Estimates from a network trained on simulations for materials that may not exist:

With ML-r²SCAN, we obtain for La4SiN2 (#63) (remark: without LO-TO splitting) a maximum zone-center phonon frequency (no LO-TO splitting) of 388 cm⁻¹.

Calculations on lithium manganese chromium oxide (LiMnCrO4) (#152) with ML-r²SCAN+rVV10 (remark: without LO-TO splitting) yield a maximum zone-center phonon frequency (no LO-TO splitting) of 717 cm⁻¹.

Calculations on La5BiSe4 (Immm) with ML-r²SCAN+rVV10 (remark: without LO-TO splitting) yield a maximum zone-center phonon frequency (no LO-TO splitting) of 172 cm⁻¹.

With ML-r²SCAN+rVV10, we obtain for AuGdF6 (P-3) (remark: without LO-TO splitting) a maximum zone-center phonon frequency (no LO-TO splitting) of 577 cm⁻¹.

Calculations on C6H5N3O2 (#19) with ML-r²SCAN+rVV10 (remark: without LO-TO splitting) yield a maximum zone-center phonon frequency (no LO-TO splitting) of 3215 cm⁻¹.

With ML-r²SCAN+U, we obtain for MnClNiF6 (#216) (remark: without LO-TO splitting) a maximum zone-center phonon frequency (no LO-TO splitting) of 608 cm⁻¹.

With ML-r²SCAN+D4, we obtain for Sr2Al4Te6Se3O29 (#4) (remark: without LO-TO splitting) a maximum zone-center phonon frequency (no LO-TO splitting) of 941 cm⁻¹.

Calculations on sodium titanium fluoride (NaTiF5) (#15) with ML-r²SCAN (remark: without LO-TO splitting) yield a maximum zone-center phonon frequency (no LO-TO splitting) of 678 cm⁻¹.